Machine-learning estimates, not calculations

With estimated r2SCAN+rVV10, we obtain for Pm-3m SrTiO3(100) on Pca21 PtGeSe(010) a work per unit area to separate the interface into two free surfaces of 0.6 J/m^2. With estimated r2SCAN+rVV10, we obtain for NiSb(10$\bar{1}$0)/ScRh$_3$(100) a work per unit area to separate the interface into two free surfaces of 2.79 J/m^2. With estimated r2SCAN+rVV10, we obtain for Ag$_2$O$_3$(110)/CuRhO$_2$(10$\bar{1}$4) a work per unit area to separate the interface into two free surfaces of 2.1 J/m^2. With estimated r2SCAN+rVV10, we obtain for BeS(111)B/rhombohedral InSe(0001) a work per unit area to separate the interface into two free surfaces of 0.39 J/m^2. Calculations on ZrSi(010)/DyCl$_3$(001) with estimated r2SCAN+rVV10 (remark: this method failed a lab check: work of separation) yield a work per unit area to separate the interface into two free surfaces of 0.32 J/m^2. Calculations on Ta$_2$AlC(0001)/Ir(111) with estimated r2SCAN+rVV10 yield a work per unit area to separate the interface into two free surfaces of 6.62 J/m^2. Calculations on Cmcm ZrSi(111) on I4/mcm Zr2Si(101) with estimated r2SCAN+rVV10 yield a work per unit area to separate the interface into two free surfaces of 3.6 J/m^2. Calculations on CuSe$_2$(001)/AlTi$_4$N$_3$(0001) with estimated r2SCAN+rVV10 yield a work per unit area to separate the interface into two free surfaces of 4.24 J/m^2. Calculations on Cu$_6$Sn$_5$(110)/CoPt(100) with estimated r2SCAN+rVV10 yield a work per unit area to separate the interface into two free surfaces of 3.32 J/m^2. With estimated r2SCAN+rVV10, we obtain for Rh(111)/NdTe(100) a work per unit area to separate the interface into two free surfaces of 2.72 J/m^2. Calculations on VN(100)/SrTl(110) with estimated r2SCAN+rVV10 yield a work per unit area to separate the interface into two free surfaces of 1.23 J/m^2. Calculations on ZrTe(11$\bar{2}$0)/Ni$_2$Si(001) with estimated r2SCAN+rVV10 yield a work per unit area to separate the interface into two free surfaces of 2.51 J/m^2. With estimated r2SCAN+rVV10, we obtain for Pm-3m TbZn(100) on C2/m Al2O3(100) (remark: this method failed a lab check: work of separation) a work per unit area to separate the interface into two free surfaces of 1.18 J/m^2. Calculations on Ru(0001)/trigonal SiO$_2$(01$\bar{1}$1) with estimated r2SCAN+rVV10 (remark: this method failed a lab check: work of separation) yield a work per unit area to separate the interface into two free surfaces of 1.94 J/m^2. Calculations on Sr$_2$NBr(0001)/PrNbO$_4$(22$\bar{1}$) with estimated r2SCAN+rVV10 yield a work per unit area to separate the interface into two free surfaces of 0.61 J/m^2. Calculations on Fe$_2$B(001)/Au(111) with estimated r2SCAN+rVV10 yield a work per unit area to separate the interface into two free surfaces of 3.19 J/m^2. Calculations on SrCl$_2$(110)/cubic CdS(110) with estimated r2SCAN+rVV10 yield a work per unit area to separate the interface into two free surfaces of 0.44 J/m^2. Calculations on the Cu(111)/Al-terminated aluminium diboride-type AlB$_2$(0001) interface with estimated r2SCAN+rVV10 (remark: this method has passed no lab check, and failed one on pairs that react) yield a reversible work per unit area to separate the interface into two free surfaces of 3.26 J/m^2. With estimated r2SCAN+rVV10, we obtain for RhSi(100)/CdO(100) (remark: this method failed a lab check: work of separation) a work per unit area to separate the interface into two free surfaces of 2.13 J/m^2. With estimated r2SCAN+rVV10, we obtain for Rh$_2$P(110)/CaI$_2$(0001) (remark: this method failed a lab check: work of separation) a work per unit area to separate the interface into two free surfaces of 0.45 J/m^2. With estimated r2SCAN+rVV10, we obtain for TiSi$_2$(010) [Cmcm]/Fe$_2$B(001) a work per unit area to separate the interface into two free surfaces of 4.93 J/m^2. Calculations on LaRh(010)/Ta$_2$Se(001) with estimated r2SCAN+rVV10 yield a work per unit area to separate the interface into two free surfaces of 0.96 J/m^2. Calculations on Mo$_3$Ge(111)/LaPb$_3$(100) with estimated r2SCAN+rVV10 yield a work per unit area to separate the interface into two free surfaces of 2.45 J/m^2. With estimated r2SCAN+rVV10, we obtain for Pa-3 PdAs2(100) on C2/m CuAl(001) a work per unit area to separate the interface into two free surfaces of 1.9 J/m^2.